- Co₇Ge₁₀Pt₃Rh₆ in Cmcm, #63: ML-r²SCAN real part of the relative permittivity at 633 nm 2.9
- MoGeAs in P4/nmm, #129: ML-r²SCAN real part of the relative permittivity at 633 nm 19.1